Th$_2$S$_3$F$_2$ (I4) / ML-DFT-r2SCAN / modulus of rigidity (G) 45.6 GPa
Ga$_3$Cu$_{13}$ (Amm2), (111) facet / ML-DFT-r2SCAN / hydrogen adsorption energy calculated with the r²SCAN functional -0.33 eV
V$_3$Pt on top of 4H-SiC (000$\bar{1}$) / ML-r2SCAN with HSE06 band edges (remark: this method failed a lab check) / Schottky barrier to the conduction band 1.24 eV
orthorhombic NiGe (001)/cubic LaAlO$_3$ (110) stack / ML-r2SCAN+rVV10 with HSE06 band edges (remark: this method failed a lab check) / Schottky barrier to the conduction band 1.04 eV
amorphous Si–Ti–Mg–O–N (29.2 at.% Si, 4.1 at.% Ti, 4.1 at.% Mg, 46.3 at.% O and 16.3 at.% N) / an ML model of a learned potential / density ρ 2.64 g cm⁻³
Ni$_3$Si on top of AlGaN$_2$ (000$\bar{1}$) / ML-r2SCAN with HSE06 band edges (remark: this method failed a lab check) / Schottky barrier to the conduction band 1.75 eV
Ba2BiSbO6 (C2/m) / ML-DFT-HSE06 / estimated electronic band gap 2.89 eV
Pt (001) on top of ZrSiO$_4$ (101) / ML-r2SCAN+rVV10 (remark: this method failed a lab check) / work of separation 1.55 J/m²
BiWO$_4$F (C2/m) / ML-DFT-r2SCAN / hole effective mass m$_h$* 1.94 m_0
CaLa$_4$Ga$_5$ (P4/mmm) / ML-DFT-r2SCAN / ω$_p$ 3.53 eV
K$_2$LiIrH$_6$ (P$\bar{3}$m1) / ML-DFT-r2SCAN / static relative permittivity 6.7
monolayer SnSe$_2$/Ir (111) / ML-r2SCAN+rVV10 with HSE06 band edges (remark: this method failed a lab check) / Schottky barrier to the conduction band 0.11 eV
Sr$_2$RhPd$_3$In$_4$ (P$\bar{4}$m2) / ML-DFT-r2SCAN / modulus of rigidity (G) 17.6 GPa
ZnCdP4 (F222) / ML-r2SCAN+rVV10 / incompressibility 67 GPa
Ba2CaGeMo2F14 (C2/c) / ML-r2SCAN+U / estimated electronic band gap 4.26 eV
monolayer antimonene/Ag (110) / ML-r2SCAN+rVV10 / energy per unit area to separate the interface into unrelaxed slabs 0.91 J/m²
amorphous GaGeTe (atomic ratio Ga:Ge:Te = 22:43:35) / ML-r2SCAN+rVV10 (remark: a learned potential made the glass) / density ρ 5.39 g cm⁻³
InAs/InAs0.75P0.25 on GaSb(110) / ML-HSE06+SOC (remark: this method failed a lab check) / ΔE$_c$ (InAs$_{0.75}$P$_{0.25}$ relative to InAs) 0.07 eV
K2Na2CdOF4 (I41md) / ML-DFT-r2SCAN / modulus of rigidity (G) 26.1 GPa
amorphous Si–Ti–O–N (23.5 at.% Si, 15.7 at.% Ti, 25.5 at.% O and 35.3 at.% N) / ML-DFT-r2SCAN (remark: a learned potential made the glass) / dielectric constant κ (static) 14.0
MgSb$_2$H$_2$F$_{14}$ (Pnma), T = 300 K / ML-DFT-r2SCAN / isotopically pure lattice thermal conductivity 1.02 W m-1 K-1
Zn$_2$SiSe$_3$ (Cc) / ML-r2SCAN+rVV10 / estimated electronic band gap 1.60 eV
monolayer SnSe$_2$/Ga (010) / ML-r2SCAN+rVV10 / energy per unit area to separate the interface into unrelaxed slabs 4.60 J/m²
zinc antimonite (P4$_1$22), (100) facet, from the bulk band edges / ML-DFT-HSE06 / ionization energy 6.62 eV
Cs$_9$Sc$_2$P$_3$Se$_{13}$S$_2$ (P2$_1$/m) / ML-r2SCAN+rVV10 / CBM effective mass 2.01 m_0
Pd (111) on top of Ni$_2$B (101) / ML-r2SCAN+rVV10 (remark: this method failed a lab check) / work of separation 4.07 J/m²
Ti$_2$VGe$_2$ (C2/m) / ML-DFT-r2SCAN / ω$_p$ 1.98 eV
monoclinic lanthanum vanadate, calcium-on-lanthanum substitution, in the growth regime where the defect forms most readily / ML-r2SCAN with HSE06 band edges (remark: further charges may be stable) / formation energy with the Fermi level at midgap 0.57 eV
NaCrGe (P$\bar{6}$m2), (10$\bar{1}$1) facet / ML-DFT-r2SCAN / surface energy 0.64 J/m²
Mg$_2$Ti$_7$O$_{16}$ (R$\bar{3}$) / ML-DFT-r2SCAN / high-frequency dielectric constant 5.90
Sr$_3$V$_3$Cl$_{13}$O$_3$F$_2$ (P4/mmm) / ML-r2SCAN+rVV10 / hole effective mass m$_h$* 3.4 m_0
CaSiAs$_2$S$_6$ (P2$_1$/c) / ML-HSE06+SOC / CBM effective mass 1.11 m_0